formula, theory, remark, Schottky barrier to the conduction band [eV]
Ag(110) contact to 1L MoSe2, ML-r2SCAN+rVV10 with HSE06 band edges, this method failed a lab check, 0.44
Ir(111) contact to 1L ZrNCl, ML-r2SCAN+rVV10 with HSE06 band edges, this method failed a lab check, 0.53
MoSi2(110) contact to 1L ZrNCl, ML-r2SCAN+rVV10 with HSE06 band edges, this method failed a lab check, 0.11
RuO2(110) contact to 1L MoSe2, ML-r2SCAN+rVV10 with HSE06 band edges, this method failed a lab check, 1.40
monolayer phosphorene on 1T-TaSe2, ML-r2SCAN+rVV10 with HSE06 band edges, this method failed a lab check, 1.11
monolayer MoS2 on VS2, ML-r2SCAN+rVV10 with HSE06 band edges, this method failed a lab check, 1.34
monolayer SnSe2 on Cu(100), ML-r2SCAN+rVV10 with HSE06 band edges, this method failed a lab check, 0.14
monolayer PdS2 on Sb(0001), ML-r2SCAN+rVV10 with HSE06 band edges, this method failed a lab check, 0.47
TaN(100) contact to 1L ZrS2, ML-r2SCAN+rVV10 with HSE06 band edges, this method failed a lab check, 0.36
monolayer Sb2Te3 on As(01-12), ML-r2SCAN+rVV10 with HSE06 band edges, this method failed a lab check, -0.04
Ru(11-20) contact to 1L WSe2, ML-r2SCAN+rVV10 with HSE06 band edges, this method failed a lab check, 0.87
Td-MoTe2 contact to 1L Bi2Te3, ML-r2SCAN+rVV10 with HSE06 band edges, this method failed a lab check, -0.20
Ti(10-11) contact to 1L SnS, ML-r2SCAN+rVV10 with HSE06 band edges, this method failed a lab check, 0.85
Ti(10-11) contact to 1L Bi2Te3, ML-r2SCAN+rVV10 with HSE06 band edges, this method failed a lab check, -0.61
Ru(10-10) contact to 1L phosphorene, ML-r2SCAN+rVV10 with HSE06 band edges, this method failed a lab check, 0.58
1T-TaS2 contact to 1L Bi2Te3, ML-r2SCAN+rVV10 with HSE06 band edges, this method failed a lab check, 0.06
RhTe2 contact to 1L MoSSe (S side down), ML-r2SCAN+rVV10 with HSE06 band edges, this method failed a lab check, 0.59
Pt(111) contact to 1L SnO, ML-r2SCAN+rVV10 with HSE06 band edges, this method failed a lab check, 1.79
Au(110) contact to 1L PdS2, ML-r2SCAN+rVV10 with HSE06 band edges, this method failed a lab check, 0.51
TiC(100) contact to 1L α-In2Se3 (octahedral In down), ML-r2SCAN+rVV10 with HSE06 band edges, this method failed a lab check, -0.37
Au(100) contact to 1L BiOCl, ML-r2SCAN+rVV10 with HSE06 band edges, this method failed a lab check, 0.00
Pb(100) contact to 1L Sb2Te3, ML-r2SCAN+rVV10 with HSE06 band edges, this method failed a lab check, -0.22
Au(110) contact to 1L BiOBr, ML-r2SCAN+rVV10 with HSE06 band edges, this method failed a lab check, -0.28
monolayer PtTe2 on HfTe2, ML-r2SCAN+rVV10 with HSE06 band edges, this method failed a lab check, 0.85